Learned estimates of DFT results for known or invented materials (not calculations).

With ML-r²SCAN, we obtain for Mo₃Ga on top of ZnO(0001) an interfacial energy γ of 1.22 J/m2.